Formula, Symmetry, Functional, Estimated band gap [eV]
hexagonal Ni6Nb3Mn, "P6322, #182", ML-r2SCAN+rVV10, 0.00
Ba3Cu2Ga3, Cmcm, ML-r²SCAN, 0.00
tetragonal BiThSb, "P4/nmm, #129", ML-r2SCAN+rVV10, 0.00
tetragonal Cu4BaSe4, "I4/m, #87", ML-r²SCAN, 0.00
triclinic Co2Ga3In3O12, "P-1, #2", ML-r²SCAN, 1.41
orthorhombic Ge3Te2Se2, "Imm2, #44", ML-r²SCAN, 0.00
monoclinic BaGaP2Ir3O13, "P21, #4", ML-r²SCAN, 1.17
cubic Fe31P, "Fm-3m, #225", ML-r²SCAN, 0.00